Estimates, from a fitted model

Each compound, then its ML-estimated atomic volume Ω [Å^3]
Ti8Co6Si7 = 13.43
N1.84P0.16S3Cl = 20.9
KZn2GaO4 = 13.63
Ce3Tl2OF12 = 14.95
NaEu(CO3)2 = 11.80
monoclinic HfBH5C6Cl4O2 (P2_1/c) = 15.57
hexagonal CaBCo4 (P6/mmm) = 12.58
Ag2EuGeO4 = 14.77
Na6HgTe4 = 30.9
ScMoF6 = 16.27
Y6TiBr10 = 29.9
PbLa2WO7 = 15.15
zinc hydride = 11.14
NbGeC5O6Cl3 = 19.93
Ba2Ca2IrO6 = 14.89
TaAg3S4 = 25.0